Learned estimates of DFT results for possibly hypothetical materials.

Calculations on vanadium on the O site in zinc orthovanadate in No. 14 (at the chemical potential limit most favorable to the defect) with ML-r2SCAN with HSE06 band edges (remark: further charges may be stable) yield an E_form (EF at midgap) of 2.90 eV. With ML-r2SCAN with HSE06 band edges, we obtain for a Mg-site vacancy in magnesium silicon arsenide in No. 122 (at the chemical potential limit most favorable to the defect) (remark: further charges may be stable) an E_form (EF at midgap) of 1.62 eV. Calculations on a Mg-on-In substitution in InTeI in No. 14 with an ML model of the study of a defect (r2SCAN+rVV10, against HSE06's band edges, with one trapped carrier's self-interaction removed) (remark: further charges may be stable) yield a defect formation energy (DFE) with EF at the center of the band gap, under defect-favoring growth conditions of 0.87 eV. Calculations on a S-site vacancy in AgBSeS in No. 9 (at the chemical potential limit most favorable to the defect) with ML-r2SCAN with HSE06 band edges (remark: further charges may be stable) yield an E_form (EF at midgap) of 2.04 eV. Calculations on a Ho-on-Al substitution in TiAlRbO₄ in No. 33 with an ML model of the study of a defect (r2SCAN, against HSE06's band edges, with one trapped carrier's self-interaction removed) (remark: further charges may be stable) yield a defect formation energy (DFE) with EF at the center of the band gap, under defect-favoring growth conditions of 1.39 eV. Calculations on a Rh-on-Ag substitution in BiAgCa₂S₄ in No. 42 (at the chemical potential limit most favorable to the defect) with ML-r2SCAN with HSE06 band edges (remark: further charges may be stable) yield an E_form (EF at midgap) of 0.80 eV. Calculations on interstitial Ca in SnCa₃O in No. 221 (at the chemical potential limit most favorable to the defect) with ML-r2SCAN+rVV10 with HSE06 band edges (remark: further charges may be stable) yield an E_form (EF at midgap) of 5.03 eV. With ML-r2SCAN with HSE06 band edges, we obtain for a Nd-on-In substitution in indium(III) oxide in No. 206 (at the chemical potential limit most favorable to the defect) (remark: further charges may be stable) an E_form (EF at midgap) of 0.72 eV. Calculations on a H interstitial in Zr₃HfO₈ in No. 121 with an ML model of the study of a defect (r2SCAN, against HSE06's band edges, with one trapped carrier's self-interaction removed) (remark: further charges may be stable) yield a defect formation energy (DFE) with EF at the center of the band gap, under defect-favoring growth conditions of 1.13 eV. Calculations on a Cr-on-Ti substitution in TiCa₄N₄ in No. 2 (at the chemical potential limit most favorable to the defect) with ML-r2SCAN with HSE06 band edges (remark: further charges may be stable) yield an E_form (EF at midgap) of -0.26 eV. Calculations on Si on the Sb site in chalcopyrite MgSiSb₂ (at the chemical potential limit most favorable to the defect) with ML-r2SCAN+rVV10 with HSE06 band edges (remark: further charges may be stable) yield an E_form (EF at midgap) of 0.97 eV. With an ML model of the study of a defect (r2SCAN, against HSE06's band edges), we obtain for a H interstitial in Hf₃GeO₈ in No. 121 (remark: further charges may be stable) a defect formation energy (DFE) with EF at the center of the band gap, under defect-favoring growth conditions of 1.46 eV. With ML-r2SCAN with HSE06 band edges, we obtain for a F-on-Se substitution in CuBSeS in No. 9 (at the chemical potential limit most favorable to the defect) (remark: further charges may be stable) an E_form (EF at midgap) of 2.16 eV. Calculations on interstitial Na in NaGdP2S6 in Cc (in the growth that favours it most) with ML-r2SCAN with HSE06 band edges (remark: further charges may be stable) yield an E_form (EF at midgap) of 0.81 eV. With ML-r2SCAN with HSE06 band edges, we obtain for an Al-site vacancy in AlInP₂ in No. 115 (at the chemical potential limit most favorable to the defect) (remark: further charges may be stable) an E_form (EF at midgap) of 3.06 eV. Calculations on a Eu-on-Ca substitution in CaBa₂SO₆ in No. 225 (at the chemical potential limit most favorable to the defect) with ML-r2SCAN with HSE06 band edges (remark: further charges may be stable) yield an E_form (EF at midgap) of -0.23 eV. With an ML model of the study of a defect (r2SCAN+rVV10, against HSE06's band edges), we obtain for a Br-on-Te substitution in zinc telluride in No. 181 (remark: further charges may be stable) a defect formation energy (DFE) with EF at the center of the band gap, under defect-favoring growth conditions of 0.56 eV. Calculations on interstitial Ac in Ac₂BaO₄ in No. 227 (at the chemical potential limit most favorable to the defect) with ML-r2SCAN with HSE06 band edges (remark: further charges may be stable) yield an E_form (EF at midgap) of -1.38 eV. With ML-r2SCAN+rVV10 with HSE06 band edges, we obtain for a Ge-on-Ga substitution in AlGaAg₂Te₄ in No. 82 (at the chemical potential limit most favorable to the defect) (remark: further charges may be stable) an E_form (EF at midgap) of 0.73 eV. With ML-r2SCAN with HSE06 band edges, we obtain for a Cu-on-In substitution in AlInO₃ in No. 194 (at the chemical potential limit most favorable to the defect) (remark: further charges may be stable) an E_form (EF at midgap) of 1.36 eV. With ML-r2SCAN with HSE06 band edges, we obtain for a Co-on-Ge substitution in CdCu₂GeSe₂S₂ in No. 42 (at the chemical potential limit most favorable to the defect) (remark: further charges may be stable) an E_form (EF at midgap) of 1.20 eV. Calculations on a Sb-on-Te substitution in aluminium telluride in No. 121 (at the chemical potential limit most favorable to the defect) with ML-r2SCAN with HSE06 band edges (remark: further charges may be stable) yield an E_form (EF at midgap) of 0.79 eV. Calculations on a Li interstitial in magnesium selenite in No. 11 (at the chemical potential limit most favorable to the defect) with ML-r2SCAN with HSE06 band edges (remark: further charges may be stable) yield an E_form (EF at midgap) of 1.54 eV. Calculations on a K-on-Ba substitution in SrBaO₂ in No. 62 (at the chemical potential limit most favorable to the defect) with ML-r2SCAN with HSE06 band edges (remark: further charges may be stable) yield an E_form (EF at midgap) of -0.77 eV. Calculations on a W-site vacancy in tungsten sulfoselenide in No. 164 (at the chemical potential limit most favorable to the defect) with ML-r2SCAN+rVV10 with HSE06 band edges (remark: further charges may be stable) yield an E_form (EF at midgap) of 3.89 eV. With ML-r2SCAN with HSE06 band edges, we obtain for a Lu-on-Cu substitution in ZnCu₂SiSeS₃ in No. 8 (at the chemical potential limit most favorable to the defect) (remark: further charges may be stable) an E_form (EF at midgap) of 3.41 eV. With an ML model of the study of a defect (r2SCAN+rVV10, against HSE06's band edges), we obtain for Co on Pb's site in Pb2Ti3O8 in C2/m (remark: further charges may be stable) a defect formation energy (DFE) with EF at the center of the band gap, under defect-favoring growth conditions of 0.95 eV. Calculations on interstitial Mg in MgBa₃O₄ in No. 65 (at the chemical potential limit most favorable to the defect) with ML-r2SCAN with HSE06 band edges (remark: further charges may be stable) yield an E_form (EF at midgap) of -0.62 eV. With ML-r2SCAN+rVV10 with HSE06 band edges, we obtain for Sb on Te's site in MgTe2 in Pa-3 (in the growth that favours it most) (remark: further charges may be stable) an E_form (EF at midgap) of 1.29 eV. Calculations on interstitial Be in NaBeN in P21/c (in the growth that favours it most) with ML-r2SCAN with HSE06 band edges (remark: further charges may be stable) yield an E_form (EF at midgap) of 1.76 eV. Calculations on a F-on-Se substitution in Cu₂AgPSe₄ in No. 121 (at the chemical potential limit most favorable to the defect) with ML-r2SCAN with HSE06 band edges (remark: further charges may be stable) yield an E_form (EF at midgap) of 1.38 eV. Calculations on a N-on-O substitution in strontium tungstate in No. 88 (at the chemical potential limit most favorable to the defect) with ML-r2SCAN with HSE06 band edges (remark: further charges may be stable) yield an E_form (EF at midgap) of 2.06 eV.